# Neural-network predictions for known or invented materials

a-SiO2/(Ra,Tm)Ox/a-HfO2 (interlayer with Ra:Tm = 50:50 and 10.9×10¹⁴ cations cm⁻²); ML-r2SCAN (remark: a learned potential made the glass; this method failed a lab check; the HfO2 is largely crystalline); change in threshold voltage: -0.70 V